Machine-learning estimates, not calculations

| crystal | space group | case | theory | remark | result |
|---|---|---|---|---|---|
| β-silicon nitride | P63/m, #176 | As_{N}-Sb_{Si} complex | ML-hybrid DFT (HSE06) | - | binding energy (positive if they attract) (between neutral defects) 0.92 eV |
| β-Ga2O3 | C2/m | Mo on Ga's site next to a vacancy of O | surrogate hybrid DFT (HSE06) | shallow levels aren't counted | transition level above valence band (+4/+3) 1.48 eV |
| wurtzite aluminum nitride | P63mc, #186 | Si_{N}-Ti_{Al} complex | ML-predicted hybrid DFT (HSE06) | - | binding energy (positive if they attract) (between neutral defects) 2.44 eV |
| c-silicon | - | Cr_{i}-Si_{i} complex | surrogate hybrid DFT (HSE06) | shallow levels aren't counted | transition level above valence band (+1/0) 0.42 eV |